Approximate values from a learned model for possibly hypothetical materials:

Crystal	Symmetry	Theory	Valence-band separation E_v1 − E_v2 [eV]
monoclinic Sr8Si3Ge	P2	ML-r²SCAN	0.006
triclinic C4H10CaN8O6	P-1	ML-r²SCAN+rVV10	0.102
trigonal strontium metaantimonate	P-31m	ML-r²SCAN	0.004
triclinic Ho2ZnS2O14W2	P-1	ML-r²SCAN	0.075
GdHfVAu2O9	P1	ML-r²SCAN	0.203
KBiTe2	R-3m	ML-r²SCAN+rVV10	0.089
KInI3	P-1	ML-r²SCAN+rVV10	0.125
orthorhombic Pd6BaGe2S8	Pbcm	ML-r²SCAN	0.001
tetragonal Pa2K2O5F2	I4/mmm	ML-r²SCAN	0.161
tetragonal SnAg2CaS4	I-42m	ML-r²SCAN+rVV10	0.406
cubic cesium sodium lanthanum chloride	Fm-3m	ML-r²SCAN+rVV10	0.000
monoclinic Sc2Si4CN6	P2_1/c	ML-r²SCAN	0.002